Calculated results with some random noise added

approximate HSE06 gives a nearest-neighbor pair of N replacing a B atom and N substituting for B in bulk hexagonal BN a binding energy (positive if they attract) (N_B(0) + N_B(0) → N_B–N_B(0)) of 0.47 eV.
approximate HSE06 predicts that the As_N-Cd_Ga complex in wurtzite GaN in P63mc (remark: As_N–Cd_Ga can rearrange into a lower defect) has a binding energy (attraction positive) for As_N(+1) + Cd_Ga(0) → As_N–Cd_Ga(+1) of 0.86 eV.
approximate HSE06 predicts that interstitial nitrogen beside carbon on the silicon site in 4H-SiC (remark: C_Si–N_i(0) can rearrange into a lower defect; C_Si–N_i can rearrange into a lower defect; N_i can rearrange into a lower defect) has a binding energy, neutral complex from neutral partners of 1.84 eV.
approximate HSE06 predicts that one O atom in an interstitial position directly beside one Ti atom in place of a host Zr atom in monoclinic ZrO2 (remark: the host may rearrange around Ti_Zr–O_i(-3)) has a complex binding energy for total charge -3 of 0.31 eV.